Rough figures, taken from calculations and perturbed at random.

What does approximate HSE give for the E(solute at interface) − E(solute in bulk GaAs) of N in place of As at the interface of Al0.25Ga0.75As on GaAs(001) (1.56×10¹⁴ per cm²)? -0.38 eV.
If you need the hole barrier from BiInO₃ into KTaO₃ for BiInO3/KTaO3 on LaScO3(001), approximate dielectric-dependent hybrid with spin–orbit coupling gives 0.52 eV.
When rhombohedral RbSmS₂(0001) covered by orthorhombic HfSi₂(021) (remark: this method failed a lab check: work of separation) is treated with approximate r2SCAN+rVV10, the work per unit area to separate the interface into two free surfaces is 0.38 J m-2.
For the electron barrier from Mg₂Sn into NaBr for the cubic NaBr(100)/cubic Mg₂Sn(111) interface, the approximate r2SCAN+rVV10 with HSE06 band edges value is 0.9 eV.
Our approximate r²SCAN estimate of the 3D migration energy barrier Em for Heᵢ migration in Nb is about 0.17 eV.
What does approximate HSE give for the pair binding energy for neutral pair from neutral constituents (positive means attraction) of Cl on Te's site next to P on Te's site in zinc-blende CdTe (F-43m)? about 2.3 eV.
Our approximate HSE estimate of the migration energy along [1 0 0] for Asᵢ migration in GeO₂ (#136, rutile, q=+5) is about 1.60 eV.
Our approximate r²SCAN estimate of the transition level ε(2+/0) measured from the VBM for a complex of a B substitutional on Be and a B substitutional on Be in wurtzite BeO is about 5.05 eV.
This section concerns Al0.5Ga0.5N/Al0.3125Ga0.6875N on Al0.5Ga0.5N(0001), whose electron barrier from Al₀.₅Ga₀.₅N into Al₀.₃₁₂₅Ga₀.₆₈₇₅N in approximate HSE06 with spin–orbit coupling is -0.23 eV.
The approximate r²SCAN number for the change in the band discontinuities (GaAs minus germanium) of Si in place of Ge at the interface of GaAs on Ge(110) (1.46×10¹⁴ per cm²) is -0.01 eV.
Note that the approximate r²SCAN transition level ε(4+/3+) measured from the VBM for a complex of a C substitutional on N and a C substitutional on N in AlN (remark: C_N–C_N(+4) may not be converged; C_N–C_N(+3) may not be converged) is 0.40 eV.
The approximate HSE06 with spin–orbit coupling result for the segregation energy E_seg from the bulk of substitutional Se on Si site 1 of plane 3, with 4 Si nearest neighbors, in wide sample 7 of an amorphous Ti₀.₅₀Si₀.₅₀ contact to Si (remark: the film changed) is -2.05 eV.
Question: For a complex of a Ta substitutional on W and an O substitutional on Se in 2H-Se₂W, what is the pair binding energy for neutral pair from neutral constituents (positive means attraction) in approximate HSE? Answer: 0.09 eV.
Approximate HSE E_mig within the (0 0 1) plane for V_O-mediated S_O diffusion in GeO₂ (#136, rutile, q=+2): 2.13 eV.
Note on a complex of a C substitutional on O and a C substitutional on O in monoclinic HfO₂ (#14) (remark: a level of C_O–C_O may be missing): pair binding energy for (C_O-C_O)× formed from C_O′ + C_O• (positive means attraction) with approximate HSE is about 5.68 eV.
This section concerns a complex of a N substitutional on O and a F substitutional on O in anatase O₂Ti, whose pair binding energy for Fermi level at the conduction band minimum (positive means attraction) in approximate HSE is 0.39 eV.
